amorphous SiO2-Nb2O5-HfO2 (30.3 mol% HfO2 and 21.2 mol% Nb2O5, balance SiO2) by ML-r²SCAN (remark: a learned potential made the glass) → static dielectric constant 10.5
melt-quenched amorphous SiO2–B2O3–La2O3 (90.1 mol% SiO2, 5.5 mol% B2O3, 4.4 mol% La2O3) by ML-r²SCAN (remark: a learned potential made the glass) → static dielectric constant 4.88
amorphous Nb59B32Sr9 oxide by ML-r²SCAN (remark: a learned potential made the glass) → static dielectric constant 15.3
amorphous TiO2-CaO-B2O3 (24 mol% CaO and 9.3 mol% B2O3, balance TiO2) by ML-r²SCAN (remark: a learned potential made the glass) → static dielectric constant 19.8
amorphous Si0.62Zr0.38OxNy (N/(N+O) = 0.49) by ML-r²SCAN (remark: a learned potential made the glass) → static dielectric constant 13.2
amorphous Ga2O3-doped HfO2 (24.2 mol% Ga2O3) by ML-r²SCAN (remark: a learned potential made the glass) → static dielectric constant 16.1
amorphous Zn0.84Ge0.16OxNy (N/(N+O) = 0.08) by ML-r²SCAN (remark: a learned potential made the glass) → static dielectric constant 12.0
amorphous GeO2-Al2O3-HfO2 (26.6 mol% HfO2 and 15.6 mol% Al2O3, balance GeO2) by ML-r²SCAN (remark: a learned potential made the glass) → static dielectric constant 9.9
amorphous As8S72Se20 by ML-r²SCAN (remark: a learned potential made the glass) → static dielectric constant 5.60
amorphous As11Ge10Na16Se63 by ML-r²SCAN (remark: a learned potential made the glass) → static dielectric constant 10.4
amorphous La2O3-SiO2-HfO2-PbO (27.4 mol% SiO2, 20.5 mol% HfO2 and 15.1 mol% PbO, balance La2O3) by ML-r²SCAN (remark: a learned potential made the glass) → static dielectric constant 20.2
amorphous Hf91Si9 oxynitride with 50% N by ML-r²SCAN (remark: a learned potential made the glass) → static dielectric constant 23.3
amorphous ZnO-SnO2-BaO (31 mol% SnO2 and 30 mol% BaO, balance ZnO) by ML-r²SCAN (remark: a learned potential made the glass) → static dielectric constant 13.8
amorphous SiO2-HfO2-ZrO2-Al2O3 (26.5 mol% HfO2, 23.2 mol% ZrO2 and 10.5 mol% Al2O3, balance SiO2) by ML-r²SCAN (remark: a learned potential made the glass) → static dielectric constant 10.6
amorphous Ga2O3-SiO2-ZnO (34.5 mol% SiO2 and 21.6 mol% ZnO, balance Ga2O3) by ML-r²SCAN (remark: a learned potential made the glass) → static dielectric constant 9.3
amorphous ZrO2-Y2O3-Lu2O3 (29.4 mol% Y2O3 and 10.5 mol% Lu2O3, balance ZrO2) by ML-r²SCAN (remark: a learned potential made the glass) → static dielectric constant 20.4
amorphous In2O3-HfO2-Al2O3-SnO2 (30.2 mol% HfO2, 11.1 mol% SnO2 and 10.3 mol% Al2O3, balance In2O3) by ML-r²SCAN (remark: a learned potential made the glass) → static dielectric constant 15.9
amorphous Lu2O3-MgO-SnO2-Ga2O3 (31 mol% MgO, 28.2 mol% SnO2 and 4.9 mol% Ga2O3, balance Lu2O3) by ML-r²SCAN (remark: a learned potential made the glass) → static dielectric constant 14.5
amorphous As50S24Si18Te8 by ML-r²SCAN (remark: a learned potential made the glass) → static dielectric constant 10.3
amorphous ZnO-SnO2-Al2O3-Ga2O3 (29.2 mol% SnO2, 9.9 mol% Al2O3 and 7 mol% Ga2O3, balance ZnO) by ML-r²SCAN (remark: a learned potential made the glass) → static dielectric constant 12.8
amorphous Sr0.72Zr0.28OxNy (N/(N+O) = 0.28) by ML-r²SCAN (remark: a learned potential made the glass) → static dielectric constant 16.2
amorphous HfO2-Al2O3-ZrO2 (30.2 mol% ZrO2 and 16.3 mol% Al2O3, balance HfO2) by ML-r²SCAN (remark: a learned potential made the glass) → static dielectric constant 17.7
amorphous Ta2O5-Al2O3-HfO2-ZrO2 (18 mol% HfO2, 18 mol% ZrO2 and 9.8 mol% Al2O3, balance Ta2O5) by ML-r²SCAN (remark: a learned potential made the glass) → static dielectric constant 17.3
amorphous Ge27As52Te21 by ML-r²SCAN (remark: a learned potential made the glass) → static dielectric constant 20.4
amorphous In2O3-ZnO-WO3 (39.4 mol% ZnO and 14.6 mol% WO3, balance In2O3) by ML-r²SCAN (remark: a learned potential made the glass) → static dielectric constant 16.9
amorphous P14Sr86 (ρ = 2.373 g/cm³) by ML-r²SCAN (remark: a learned potential made the glass) → static dielectric constant 15.2
amorphous As48Ge15Se37 by ML-r²SCAN (remark: a learned potential made the glass) → static dielectric constant 12.0
melt-quenched amorphous TiO2–ZrO2 (82 mol% TiO2, 18 mol% ZrO2) by ML-r²SCAN (remark: a learned potential made the glass) → static dielectric constant 30.6
amorphous SiO2-B2O3-ZnO (19.8 mol% ZnO and 9.9 mol% B2O3, balance SiO2) by ML-r²SCAN (remark: a learned potential made the glass) → static dielectric constant 4.76
amorphous As21Se20Si59 by ML-r²SCAN (remark: a learned potential made the glass) → static dielectric constant 11.4
amorphous Al71H20As9 oxide by ML-r²SCAN (remark: a learned potential made the glass) → static dielectric constant 8.2
amorphous B65Ga31H4 (ρ = 2.212 g/cm³) by ML-r²SCAN (remark: a learned potential made the glass) → static dielectric constant 17.0